Estimates, from a fitted model

compound | ML-estimated bandgap [eV]
Rb₀.₉₅Co₁.₇Rh₀.₃Se₂ = 0.78
K₂Al₃AgTe₆ = 1.9
Co₂P₄Pb₃O₁₆ = 3.4
Ce0.7La0.3O1.9 = 3.3
K₄Ge₃Te₉ = 1.0
Na₄Nb₈MnV₄O₃₄ = 2.3
Ba3Gd2As4S16 = 2.6
TiO₁.₂₅S₀.₇₅ = 1.3
K2Cd2Ag3I6Cl3 = 2.9
K₁₀Zn₂Sb₄S₁₃ = 2.7
Li₀.₉₂Cs₀.₀₈SrVO₄ = 3.6
K₁₂Ba₃Al₂O₁₂ = 3.6
RbDyZnS₃ = 3.3
CuAgAlF₆ = 3.9
tetragonal BZnPO [P4/nmm, tetragonal] = 2.5
Ba₂P₃Pb₃ClO₁₂ = 4.2
BH₅NS₀.₀₁Se₀.₉₉ = 4.4
HgAg2GeTe4 = 0.39
tetragonal Cs₂CN₂ [I4/mmm, tetragonal] = 3.9
DyFe(BiO₃)₂ = 1.9
Rb₂CdSnTe₀.₈Se₃.₂ = 1.9
Mg₀.₄Mn₀.₆SiN₂ = 3.7
orthorhombic Sn₂SbS₁.₈₂Se₀.₁₈I₃ [Cmcm, orthorhombic] = 1.6
ZnHg₃(SeBr₂)₂ = 2.2
Li₂.₈₂V₀.₁₈CaMnN₃ = 1.3
Ba2Gd0.02Sm0.98TaO6 = 4.5
Hg₂Te₁₀Sn₂Ge₃ = 0.51
InCu₂.₂Na₀.₈S₄ = 1.6
B₀.₈Sb₁.₂Se₃ = 1.5
BaZr₀.₉₆C₀.₀₄N₂ = 1.9
AsMoO5 = 2.6
indium(III) chloride = 5.1